Task: estimate the ML-DFT (r2SCAN) result for Au5Ir4Rh (space group P4/mmm, no. 123).
Answer: interband ε_2 at 0.75 eV 88

Task: estimate the ML-DFT (r2SCAN) result for Mg2Pt2Rh (space group Immm, no. 71).
Answer: interband ε_2 at 0.75 eV 42.4

Q: What does ML-DFT (r2SCAN) give for Ge2PtS (space group P21/c, no. 14)?
A: The interband ε_2 at 0.75 eV is 18.2.

Task: estimate the ML-DFT (r2SCAN) result for InMg2Pt8 (space group P-1, no. 2).
Answer: interband ε_2 at 0.75 eV 65

Task: estimate the ML-DFT (r2SCAN) result for Pd8P3 (space group R-3c).
Answer: interband ε_2 at 0.75 eV 52

Task: estimate the ML-DFT (r2SCAN) result for Ag4In4Mg5 (space group I4/m, no. 87).
Answer: interband ε_2 at 0.75 eV 96

Q: What does ML-DFT (r2SCAN) give for Cu3ZnGa3 (space group P63/m)?
A: The interband ε_2 at 0.75 eV is 77.

Q: What does ML-DFT (r2SCAN) give for NbSe4V3Y8 (space group R-3m, no. 166)?
A: The interband ε_2 at 0.75 eV is 24.1.

Q: What does ML-DFT (r2SCAN) give for Co5Si3Sr (space group Cmcm, no. 63)?
A: The interband ε_2 at 0.75 eV is 45.2.

Q: What does ML-DFT (r2SCAN) give for Ge3Sc10Se3 (space group P-62m, no. 189)?
A: The interband ε_2 at 0.75 eV is 28.5.

Q: What does ML-DFT (r2SCAN) give for LaPd2Zn4 (space group P42/mnm, no. 136)?
A: The interband ε_2 at 0.75 eV is 41.7.

Task: estimate the ML-DFT (r2SCAN) result for Ir2TaTi5 (space group P-4m2, no. 115).
Answer: interband ε_2 at 0.75 eV 55

Q: What does ML-DFT (r2SCAN) give for MnRhV6 (space group Pm-3, no. 200)?
A: The interband ε_2 at 0.75 eV is 79.

Task: estimate the ML-DFT (r2SCAN) result for Ca3MgRh8 (space group R3m, no. 160).
Answer: interband ε_2 at 0.75 eV 58

Task: estimate the ML-DFT (r2SCAN) result for FePd3Al3 (space group R-3m).
Answer: interband ε_2 at 0.75 eV 48.1

Task: estimate the ML-DFT (r2SCAN) result for La2NiPd (space group Amm2, no. 38).
Answer: interband ε_2 at 0.75 eV 24.5

Task: estimate the ML-DFT (r2SCAN) result for Ge2Ta4Zn (space group P4/mmm, no. 123).
Answer: interband ε_2 at 0.75 eV 43.9

Task: estimate the ML-DFT (r2SCAN) result for Ca3Cu4 (space group Cmcm, no. 63).
Answer: interband ε_2 at 0.75 eV 56

Q: What does ML-DFT (r2SCAN) give for MgLa4GaN2 (space group P-6m2)?
A: The interband ε_2 at 0.75 eV is 39.1.

Task: estimate the ML-DFT (r2SCAN) result for NiZrS2 (space group Pnma).
Answer: interband ε_2 at 0.75 eV 19.9

Q: What does ML-DFT (r2SCAN) give for Zn6Cr2Co5Pt6Rh5 (space group Amm2)?
A: The interband ε_2 at 0.75 eV is 58.

Task: estimate the ML-DFT (r2SCAN) result for Co5Al3Ge2 (space group R-3m).
Answer: interband ε_2 at 0.75 eV 16.6

Task: estimate the ML-DFT (r2SCAN) result for Al2CrRu3 (space group Cmmm, no. 65).
Answer: interband ε_2 at 0.75 eV 34.0

Task: estimate the ML-r2SCAN+rVV10 result for V2RuRhS4 (space group P-4m2).
Answer: interband ε_2 at 0.75 eV 22.0

Task: estimate the ML-DFT (r2SCAN) result for ScLa2 (space group Fmm2).
Answer: interband ε_2 at 0.75 eV 64

Q: What does ML-DFT (r2SCAN) give for CuMn4Ta3 (space group P4/m, no. 83)?
A: The interband ε_2 at 0.75 eV is 44.7.

Q: What does ML-r2SCAN+rVV10 give for Bi4MgPt (space group P2/m, no. 10)?
A: The interband ε_2 at 0.75 eV is 48.3.

Q: What does ML-DFT (r2SCAN) give for C8Fe6NbTi7 (space group I4mm, no. 107)?
A: The interband ε_2 at 0.75 eV is 37.1.

Q: What does ML-DFT (r2SCAN) give for Sc6FAg5 (space group Immm)?
A: The interband ε_2 at 0.75 eV is 30.7.

Q: What does ML-DFT (r2SCAN) give for Au3CuSn4Y2 (space group P-4m2, no. 115)?
A: The interband ε_2 at 0.75 eV is 34.0.

Q: What does ML-DFT (r2SCAN) give for hafnium monosulfide (space group P-6m2, no. 187)?
A: The interband ε_2 at 0.75 eV is 12.7.

Q: What does ML-r2SCAN+rVV10 give for CuPdPtS4 (space group Imma, no. 74)?
A: The interband ε_2 at 0.75 eV is 9.2.